Estimated by a model fitted to DFT

Formula & Symmetry & Case & Functional & Remark & Result \\
\hline
4H-CSi & - & Fe-for-C substitution next to a Cl-for-Si substitution (Fe_C–Cl_Si) & ML-estimated HSE06 & shallow levels aren't counted & (1+/0) charge transition level above the VBM 1.9 eV \\
monoclinic HfO2 & P21/c & Ag on Hf's site next to La on Hf's site & estimated HSE06 & - & association energy (isolated defects minus complex) for (Ag_Hf-La_Hf)⁴⁻ from Ag_Hf³⁻ + La_Hf¹⁻ -0.28 eV \\
α-Al2O3 & R-3c & Ni on Al's site next to interstitial K & surrogate HSE06 & shallow levels aren't counted & (0/1-) charge transition level above the VBM 6.07 eV \\